Estimated by a model fitted to DFT

Calculations on V3S(100) [I-42m] deposited on AgI(100) [F-43m] with ML-r2SCAN+rVV10 (remark: this method failed a lab check: work of separation) yield a work of separation of 1.4 J/m².

Calculations on MoSi2(001) [I4/mmm] deposited on InTe(100) [Fm-3m] with ML-r2SCAN+rVV10 yield a work of separation of 1.4 J/m².

Calculations on R-3m HgIn(11-20) on Immm Li2PdO2(001) with ML-r2SCAN+rVV10 (remark: this method failed a lab check: work of separation) yield a work of separation of 0.5 J/m².

Calculations on IrGe(011) [Pnma] deposited on InTe(100) [Fm-3m] with ML-r2SCAN+rVV10 yield a work of separation of 1.2 J/m².